Calculated results with some random noise added

monoclinic HfO$_2$, Ta$_{\mathrm{Hf}}$-La$_{\mathrm{Hf}}$ associate
functional: approximate HSE06
charge-state transition level (+1/0) referenced to the VBM: 0.54 eV